Estimated by a model fitted to DFT

Pm-3m TmIn3(110) covered by Pnnm NiSb2(101) by surrogate r2SCAN+rVV10 → ideal work of separation (W_sep) 1.62 J m-2